Rough figures, taken from calculations and perturbed at random

formula & space group & system & theory & remark & result \\
\hline
monoclinic HfO2 & - & N on the O sublattice directly beside substitutional N on the O site & approximate HSE06 & - & complex binding energy for total charge +1 2.27 eV \\
4H-SiC & - & Al_Si-V_C complex & approximate HSE06 & - & binding energy when E_F lies at mid-gap 1.44 eV \\
low quartz (SiO2) & - & C on Si's site next to interstitial Cu & approximate HSE06 & C_Si–Cu_i(-3) can rearrange into a lower defect; the host may rearrange around C_Si–Cu_i(-3); some electrons of C_Si–Cu_i(-3) may be the host's own; C_Si–Cu_i(-3) may not be converged; C_Si–Cu_i can rearrange into a lower defect; some electrons of C_Si(-2) may be the host's own; the host may rearrange around C_Si(-2); the host may rearrange around Cu_i(-1) & energy gain upon C_Si(-2) + Cu_i(-1) → C_Si–Cu_i(-3) 1.4 eV \\
wurtzite AlN & - & single Ga atom replacing Al adjacent to substitutional B on the Al site & approximate HSE06 & - & neutral binding energy 0.16 eV \\
α-Al2O3 & R-3c & nearest-neighbour configuration of substitutional La on the Al site and interstitial Cu & approximate HSE06 & La_Al–Cu_i(+2) is lower with its parts further apart & charge-conserving binding energy for La_Al(0) + Cu_i(+2) → La_Al–Cu_i(+2) 0.13 eV \\
diamond cubic Si & Fd-3m & substitutional arsenic on the silicon sublattice paired with substitutional antimony on the silicon sublattice & approximate HSE06 & - & binding energy (positive if they attract) (Fermi level at the valence band's top) -0.34 eV \\
monoclinic ZrO2 & - & first-neighbour pair formed by the C-on-O substitution and C substituting for O & approximate HSE06 & a level of C_O–C_O may be missing & stabilization energy of the pair in C_O(-2) + C_O(+3) → C_O–C_O(+1) 5.58 eV \\
wurtzite GaN & - & Al on Ga's site next to interstitial N & approximate HSE06 & - & charge-neutral pair binding energy 0.17 eV \\
β-Ga2O3 & - & nearest-neighbour configuration of Zn at a site normally held by Ga and an empty Ga lattice site & approximate HSE06 & Zn_Ga–v_Ga(-3) may not be converged; Zn_Ga–v_Ga can rearrange into a lower defect; the host may rearrange around v_Ga(-2); v_Ga can rearrange into a lower defect & fixed-charge binding energy (q = -3) -0.61 eV \\
zinc-blende InP & F-43m & substitutional Be on the In sublattice paired with Cd at an In site & approximate HSE06 & - & binding energy (positive if they attract) (Be_In(-1) + Cd_In(-1) → Be_In–Cd_In(-2)) -0.5 eV \\
HfZrO4 & Pc & complex of strontium substituting for hafnium and tungsten in place of one hafnium atom, an ordered alloy & approximate HSE06 & some electrons of Sr_Hf–W_Hf(-6) may be the host's own; Sr_Hf–W_Hf(-6) may not be converged; some electrons of W_Hf(-4) may be the host's own & energy released by the reaction Sr_Hf(-2) + W_Hf(-4) → Sr_Hf–W_Hf(-6) -0.68 eV \\
cubic BN & - & carbon replacing a boron atom paired with magnesium substituting for boron & approximate HSE06 & - & binding energy (Fermi level at mid-gap) 0.55 eV \\
bixbyite In2O3 & Ia-3 & one Mg atom in place of a host In atom with W at a site normally held by In as its nearest neighbour & approximate HSE06 & - & binding energy for all-neutral constituents 3.22 eV \\
CaF2 & Fm-3m & La in place of one Ca atom paired with La substituting for Ca & approximate HSE06 & - & pair binding energy for a Fermi level at the host's own trapped hole's level -0.67 eV \\